Estimated by a model fitted to DFT

[ML-estimated r²SCAN+rVV10] ScRh3 (100) (Pm-3m)/LaAsTe (001) (Pnma) stack (remark: this method failed a lab check: work of separation): separation work = 2.33 J/m²
[ML-estimated r²SCAN+rVV10] Pnma Ir2Si(001) on C2/m TaTe2(20-1): separation work = 1.06 J/m²